Estimates, from a fitted model

Columns: ML-estimated band gap [eV]; ML-estimated temperature of fusion [kelvin]
Zn2Sn1.94Ge0.06Sb3As 0.36 820
As8Co2CuGe8P10 0.82 965
CuP2Se6Yb 1.23 1036
NbO0.89N0.95Br0.05 2.01 1988
CoGaO12SSb3 3.01 1215
AgGa3K2S6 2.75 1086
CeGa3S6 2.27 1452
F3GeO4Rb3 4.80 838